ML-DFT-r2SCAN gives La₆AlCo₁₂Ag₃ (space group P1) a C11 of 120 GPa.
ML-DFT-r2SCAN gives LuMnSi (space group P4/nmm) a C11 of 178 GPa.
ML-DFT-r2SCAN predicts that La₄Ag₃Au (space group Pm) has a C11 of 73 GPa.
ML-DFT-r2SCAN predicts that InRhTeO₆ (space group P3̄1c) has a C11 of 328 GPa.
ML-r2SCAN+rVV10 gives Si₁₄F₁₂MnN₂O₄S (space group P1̄) a C11 of 57 GPa.
ML-DFT-r2SCAN gives Be3WN4 (space group P63mc) a C11 of 371 GPa.
ML-DFT-r2SCAN predicts that Ba8Pt3S5 (space group C2/c) has a C11 of 71 GPa.
ML-r2SCAN+rVV10 gives Gd₁₂CrCoBi₄ (space group P6̄m2) a C11 of 95 GPa.
ML-DFT-r2SCAN gives Ac₃La₉Fe₄Ir₄S₂₈ (space group P6₃) a C11 of 113 GPa.
ML-DFT-r2SCAN predicts that CdZnO₂ (space group I4̄2d) has a C11 of 147 GPa.
ML-DFT-r2SCAN predicts that YbRu4Au8 (space group I4/mmm) has a C11 of 252 GPa.
ML-DFT-r2SCAN gives Li₈Sc₄Si₃Se₄O₈ (space group Pnna) a C11 of 147 GPa.
ML-DFT-r2SCAN gives MnCrIn₆ (space group P6₃/mmc) a C11 of 88 GPa.
ML-DFT-r2SCAN gives La₂CuAg₃ (space group Fmmm) a C11 of 85 GPa.
ML-DFT-r2SCAN gives HoPdSn (space group F-43m) a C11 of 140 GPa.
ML-DFT-r2SCAN gives PtMnCoGa (space group F4̄3m) a C11 of 228 GPa.
ML-r2SCAN+U gives Ta₃GeP₈O₂₉ (space group I4̄) a C11 of 118 GPa.
ML-r2SCAN+rVV10 and r2SCAN predicts that Ag2LaVTe4 (space group Ima2) has a C11 of 72 GPa.
ML-DFT-r2SCAN predicts that LaYIrZn (space group F4̄3m) has a C11 of 123 GPa.
ML-DFT-r2SCAN predicts that Sr₃CaHf₂Zr₂Sb₈ (space group C2/m) has a C11 of 98 GPa.
ML-DFT-r2SCAN predicts that LaYCo₂C₂ (space group P4̄m2) has a C11 of 277 GPa.
ML-DFT-r2SCAN gives Y₇Fe₂₉Co₃Ag₁₄ (space group I4/mmm) a C11 of 161 GPa.
ML-DFT-r2SCAN predicts that Sr₂InTaO₆ (space group Fm3̄m) has a C11 of 308 GPa.
ML-DFT-r2SCAN predicts that Sc₂Tl₃RhS₆ (space group P1̄) has a C11 of 80 GPa.
ML-DFT-r2SCAN gives Mg2Sn2Ir8Pd5 (space group P-42m) a C11 of 361 GPa.
ML-r2SCAN+U predicts that SrZnCr(PO4)2 (space group P-1) has a C11 of 160 GPa.
ML-r2SCAN+rVV10 gives Ca₂CdSb₂ (space group Cmc2₁) a C11 of 97 GPa.
ML-DFT-r2SCAN predicts that Sn₂MgSe₃ (space group P3̄m1) has a C11 of 97 GPa.
ML-DFT-r2SCAN gives MgCo6As2P2 (space group Amm2) a C11 of 292 GPa.
ML-DFT-r2SCAN predicts that BaCuPt₂ (space group Cmcm) has a C11 of 151 GPa.
ML-DFT-r2SCAN gives Y₃RuZn₂ (space group P4/mmm) a C11 of 133 GPa.
ML-DFT-r2SCAN gives SrPdAuGe₂ (space group I4̄m2) a C11 of 139 GPa.